## a-Ge–Te–S (11 at.% Ge, 8 at.% Te and 81 at.% S)
ML-r2SCAN with HSE06's shift results
remark: a learned potential made the glass; this method failed a lab check
predicted optical gap E_opt from Tauc extrapolation: 1.88 eV

## Mo3Ta gate electrode on a-HfSiO4
ML-r2SCAN results
remark: a learned potential made the glass; this method failed a lab check
eWF: 4.12 eV

## Ca2GeO4 (P-3m1, trigonal), (0001) surface plane
ML-r2SCAN results
surface energy γ: 1.01 J/m2

## monolayer HfSe2 on Au(100)
ML-r2SCAN+rVV10 with HSE06 band edges results
remark: this method failed a lab check
electron injection barrier: 0.27 eV